orthorhombic Pt₈Ge (platinum germanide) in Cmcm, orthorhombic by ML-r2SCAN+rVV10 → shear elastic modulus 50 GPa
hexagonal KAs₄O₆(N₃) in P6/mmm, hexagonal by ML-r2SCAN+rVV10 → shear elastic modulus 14 GPa
rhombohedral HoTlZn₃AuO₃ in R3m, rhombohedral by ML-r2SCAN+rVV10 → shear elastic modulus 27 GPa
trigonal Mo₃TePo₇ in P3̄m1, trigonal by ML-r2SCAN+rVV10 → shear elastic modulus 23 GPa